K2Ca(SO4)2 [C2/c] by ML-r2SCAN → widest phonon gap 344 cm-1
ordered Cs<sub>0.5</sub>Rb<sub>0.5</sub>HgAs<sub>0.75</sub>P<sub>0.25</sub> [C222<sub>1</sub>] by ML-r2SCAN with spin–orbit coupling → conduction spin splitting coefficient α 0.1504 eV Å
ReW$_3$S$_8$ [P$\bar{6}$m2] by ML-r2SCAN+rVV10 and r2SCAN → electron polaron binding 0 meV
Sr<sub>2</sub>Ni<sub>3</sub>Br<sub>5</sub>F<sub>5</sub> [R-3], point defect F<sub>i</sub> by ML-HSE06 (remark: further charges may be stable) → transition level below conduction band (0/-1) 2.86 eV
NbNi<sub>6</sub>Zn<sub>5</sub> [R-3m] by ML-r2SCAN → elastic constant (C13) 115 GPa
Mg<sub>3</sub>Si<sub>2</sub>Se<sub>4</sub> [C2/c] by ML-r2SCAN → distance to the next valence band 0.468 eV
TlAgTe [Pnma], point defect Ag<sub>Tl</sub>, in the growth limit that most favours this defect by ML-r2SCAN+rVV10 with HSE06 band edges (remark: further charges may be stable) → formation energy with Fermi level at valence band top (charge -1) 1.49 eV
Rh5Pd3Sn2 [R-3m] by ML-r2SCAN → lowest plasmon 19.2 eV
Ca7GaCu15Sb7Pd7 [Amm2] by ML-r2SCAN+rVV10 → wavelength (dip in reflectance) 544 nm
SrMg<sub>2</sub>CrN<sub>4</sub> [Pmn2<sub>1</sub>] by ML-r2SCAN shifted to the HSE06 gap → efficiency of an ideal solar cell 0.5 μm thick by direct absorption 5.4 %
BaSr2CuO5 [I4/mcm], at 300 K by ML-r2SCAN+U → median speed (heat carriers) 2.60 km/s
Hg2BaO2(SeO4) [P-1] by ML-HSE06 → reflectance below the gap 0.087
Rb<sub>3</sub>(NH<sub>3</sub>)<sub>4</sub>F<sub>3</sub> [I-43d] by ML-r2SCAN → largest harvesting figure 0.15 GPa
ordered Zn<sub>0.5</sub>Cd<sub>0.5</sub>S [P-4m2], at a temperature of 300 K by ML-r2SCAN+rVV10 → median free path (heat carriers) 163 nm
Ra<sub>4</sub>OF<sub>6</sub> [P6<sub>3</sub>mc] by ML-r2SCAN → gap slope with pressure 39 meV/GPa
Ga<sub>2</sub>Ti<sub>3</sub>Bi(PO<sub>4</sub>)<sub>6</sub> [P1] by ML-r2SCAN+U shifted to the HSE06 gap → birefringence at 589 nm 0.122